Q: What does ML-r2SCAN+rVV10 with HSE06 band edges give for P63/mmc Ti2GaN(0001) on Pnma CaSnO3(100), fit 3 (remark: this method failed a lab check)?
A: The Φ_Bn is -0.13 eV.

Task: estimate the ML-r2SCAN+rVV10 with HSE06 band edges result for trigonal TiSe2(0001) deposited on cubic BaF2(111) (remark: this method failed a lab check).
Answer: Φ_Bn 5.15 eV